At the ML-r²SCAN+rVV10 level, amorphous 76.6GeO2·17SiO2·6.4Y2O3 (remark: a learned potential made the glass) shows a Young's modulus of 58 GPa.
According to ML-r²SCAN+rVV10, amorphous 73.4HfO2·26.6Ta2O5 (remark: a learned potential made the glass) has a Young's modulus of 125 GPa.